# Predictions of a model fitted to DFT for materials that may not exist (not first-principles results)

Calculations on the aluminum arsenide/InGaAs (In fraction 0.5625) heterojunction, (110) orientation, at the in-plane lattice constant of GaAs₀.₈₇₅P₀.₁₂₅ with ML-HSE06+SOC (remark: this method failed a lab check) yield a CBM of In₀.₅₆₂₅Ga₀.₄₃₇₅As relative to AlAs of -0.37 eV.
With ML-DFT-HSE06, we obtain for hexagonal Rh₂Rb₃I₉ in P6₃/mmc, no. 194 a predicted band gap E_g of 1.80 eV.
Calculations on the lead metastannate/LaAl₀.₅Y₀.₅O₃ heterojunction, (001) orientation, at the in-plane lattice constant of LaGaO₃ with an ML model of a dielectric-dependent hybrid+SOC (remark: this method failed a lab check) yield a VBM of PbSnO₃ relative to LaAl₀.₅Y₀.₅O₃ of 0.64 eV.
Calculations on a-As₄₆Te₅₀S₄ with ML-r²SCAN+rVV10 (remark: a learned potential made the glass) yield a formation energy E_f of 0.11 eV/atom.
Calculations on iron rhodium (111) (Pm3̄m) on carbon(100) (Fd3̄m) with ML-r²SCAN+rVV10 with HSE06 band edges (remark: this method failed a lab check) yield a Schottky barrier to the conduction band of 4.26 eV.
With ML-r²SCAN+rVV10, we obtain for tetragonal ThSb₂ in P4/nmm, no. 129 a modulus of rigidity (G) of 38.4 GPa.
Calculations on a-Te₂₄Sb₂₅Se₅₁ with ML-r²SCAN+rVV10 (remark: a learned potential made the glass) yield a Young's modulus E of 18.9 GPa.
Calculations on Co₆₉Ni₁₆Al₁₅ amorphous alloy with ML-DFT-r2SCAN (remark: a learned potential made the glass) yield a formation energy E_f of -0.02 eV/atom.
Calculations on the (Ag_Zn + Zn_Ag) defect complex in triclinic Pt₂Ag₁₁ZnMg₂₂Sr₃ in P1, no. 1 (charge: 0) with ML-DFT-r2SCAN yield a site-exchange energy for two neighboring atoms of -0.17 eV.
With ML-r²SCAN+rVV10 with HSE06 band edges, we obtain for the magnesium sulfide (100) (Fm3̄m)/indium sulfide (001) (I4₁/amd) interface a VBM of MgS relative to In₂S₃ of 0.16 eV.
With ML-r²SCAN+rVV10, we obtain for monoclinic HfS₂Cl₂ in C2/m, no. 12 (remark: without LO-TO splitting) a maximum zone-center phonon frequency (no LO-TO splitting) of 537 cm⁻¹.
Calculations on triclinic NbK₃TeS₃ in P1, no. 1 with ML-r²SCAN and r²SCAN+rVV10 yield a static k value of 7.2.
With ML-r²SCAN+U, we obtain for monoclinic Yb₂RuTe₅ in Pc, no. 7 a predicted band gap E_g of 0.00 eV.
With ML-r²SCAN+rVV10 with HSE06 band edges, we obtain for Fd-3m LaRh2(111) on P63/mmc MoSe2(0001) (remark: this method failed a lab check) a Schottky barrier to the conduction band of 0.42 eV.
Calculations on monoclinic CaAsN in P2₁/m, no. 11 with ML-DFT-HSE06 yield a predicted band gap E_g of 0.00 eV.
Calculations on trigonal Mg₂Ba₃ in P3̄m1, no. 164 with ML-DFT-r2SCAN yield a predicted band gap E_g of 0.00 eV.
With ML-HSE06 with spin-orbit coupling, we obtain for monoclinic Cs₂BiI₅O₁₅ in C2, no. 5 a predicted band gap E_g of 4.41 eV.
Calculations on Sc₅Si₃(101̄0) (P6₃/mcm) on copper indium diselenide (110) (I4̄2d) with ML-r²SCAN+rVV10 with HSE06 band edges (remark: this method failed a lab check) yield a Schottky barrier to the conduction band of -0.14 eV.
With ML-r²SCAN with HSE06 band edges, we obtain for Hᵢ in orthorhombic Mo₃Y₂O₁₂ in Pba2, no. 32 (remark: further charges may be stable) an ε(−/0) − E_v of 4.74 eV.
Calculations on molybdenum mononitride (101̄0) (P6₃mc) on indium antimonide (110) (F4̄3m) with ML-r²SCAN+rVV10 with HSE06 band edges (remark: this method failed a lab check) yield a Schottky barrier to the conduction band of -0.29 eV.
With ML-r²SCAN with HSE06 band edges, we obtain for a SrVO₃/4H-SiC(0001) Schottky contact (remark: this method failed a lab check) a Schottky barrier to the conduction band of 1.33 eV.
Calculations on orthorhombic Y₆Te₇Ru₃Rh in Pnma, no. 62 with ML-r²SCAN+rVV10 yield a predicted band gap E_g of 0.00 eV.
Calculations on the β-Al₀.₇₅In₀.₅Ga₀.₇₅O₃/β-(Al₀.₆₂₅Ga₀.₃₇₅)₂O₃ heterojunction, (2̄01) orientation, at the in-plane lattice constant of β-Al₀.₅Ga₁.₅O₃ with an ML model of a dielectric-dependent hybrid+SOC (remark: this method failed a lab check) yield a CBM of β-Al₁.₂₅Ga₀.₇₅O₃ relative to β-Al₀.₇₅In₀.₅Ga₀.₇₅O₃ of 0.93 eV.
With ML-DFT-r2SCAN, we obtain for the (101) surface of NaPd5Ga2 in I4/mmm a work function φ of 3.76 eV.